Formula, Method, Remark, Density [g/cm³]
amorphous Co47Ti24B18Si11, ML-r²SCAN, a learned potential made the glass, 6.7
boron zirconium oxynitride glass (B0.78Zr0.22O0.707N0.602), ML-r2SCAN+rVV10, a learned potential made the glass, 3.0
amorphous Zr61Si26Co13 oxide, ML-r2SCAN+rVV10, a learned potential made the glass, 4.6
amorphous Si96Al4 oxynitride with 31% N, ML-r2SCAN+rVV10, a learned potential made the glass, 2.6